# Machine-learning estimates for materials that may not exist (not calculations)

At the ML-r²SCAN level, a neutral Rh vacancy (V(Rh)) in BaRh2Sb4Se6 in #61 (Rh-rich) shows an E_form of 2.84 eV.